Properties predicted by machine learning for possibly hypothetical materials

At the ML-r2SCAN+rVV10 with HSE06 band edges level, a Co dopant on a Ge site in ordered Si0.125Ge0.875O2 (R3m) (at the allowed chemical potentials that minimize its formation energy) (remark: further charges may be stable) shows a formation energy with Fermi level in mid gap of 1.2 eV. At the ML-DFT (r2SCAN) level, Fe-doped Au at 650 K shows a free energy of segregation to grain boundaries of -0.1 eV.